Estimated by a model fitted to DFT

[surrogate HSE] HfO2 in #29, complex of a bromine dopant on an oxygen site and a beryllium interstitial (remark: shallow levels aren't counted): transition level ε(+1/-1) measured from the VBM = 5.09 eV
[surrogate HSE] 4H-SiC, complex of a beryllium dopant on a silicon site and a lithium dopant on a carbon site (remark: shallow levels aren't counted): transition level ε(0/-1) measured from the VBM = 1.49 eV